Estimates from a network trained on simulations for possibly hypothetical materials (not calculations)

rhombohedral N2RbV (R3m) by ML-r2SCAN => average phonon wavenumber 353 cm-1